Pt2Ir2Zn23Sc8Y2 [Cm]
functional: ML-DFT (r2SCAN)
formation energy per atom: -0.52 eV atom⁻¹

4H-SiC with an a-P0.6Zr0.4O1.24N0.31 overlayer
functional: ML-r2SCAN with hybrid band edges
remark: a learned potential made the glass; this method failed a lab check
conduction band offset (CBO, the insulator relative to the semiconductor): 1.63 eV

BaEr2ZnO5 [Pnma], (001) surface, from the bulk band edges
functional: ML-hybrid DFT (HSE06)
remark: 4f levels left out
ionization energy: 4.86 eV

CdMgSb2 [P21/c]
functional: ML-DFT (r2SCAN)
formation energy per atom: -0.22 eV atom⁻¹

PdBi3 [Im-3], (301) surface
functional: ML-DFT (r2SCAN)
specific surface energy: 0.51 J m⁻²

MnCu6Ta [Fm-3m], (331) surface plane
functional: ML-RPBE
H adsorption energy (RPBE): -0.52 eV

Al7Ga8BSb16 [Pbca], Al migration by the vacancy mechanism, charge: 3, path: the easiest
functional: ML-r2SCAN+rVV10 on a learned potential's paths
Em: 1.62 eV

K4PbO3(O2) [P-1]
functional: ML-DFT (r2SCAN)
valence-band hole effective mass: 17.7 mₑ

Cd5Mg5Se2S8 [P21]
functional: ML-DFT (r2SCAN)
valence-band hole effective mass: 1.57 mₑ

VTe2 (2L)
functional: ML-r2SCAN+rVV10
remark: this method failed a lab check
work of separation: 0.361 J m⁻²

PbSm2Te [I41/amd]
functional: ML-hybrid DFT (HSE06)
remark: 4f levels left out
estimated bandgap energy: 0.00 eV

Al3Au3Ga [Pmmn], (121) surface plane
functional: ML-DFT (r2SCAN)
WF: 4.53 eV

Nb (110) in contact with Ti-terminated PbTiO3 (100)
functional: ML-r2SCAN+rVV10 with HSE06 band edges
electron Schottky barrier: 0.31 eV

a-Co0.38Ge0.36H0.26 (density 3.299 g/cm³)
functional: ML-r2SCAN+rVV10
remark: a learned potential made the glass
E-modulus: 274 GPa

a-Si0.65Ta0.3H0.05 (density 2.130 g/cm³)
functional: ML-r2SCAN+rVV10
remark: a learned potential made the glass
energy of formation ΔEf: 0.08 eV atom⁻¹

SnS2 [P21/c], Sn on S's site, in the growth that favours it most
functional: ML-r2SCAN+rVV10 with HSE06 band edges
remark: further charges may be stable
formation energy with the Fermi level at midgap: 1.39 eV